AuSn (101̄1) (P6₃/mmc)/Sr₂PdO₃ (001) (Immm); ML-r²SCAN+rVV10; shortest film–substrate distance: 2.11 Å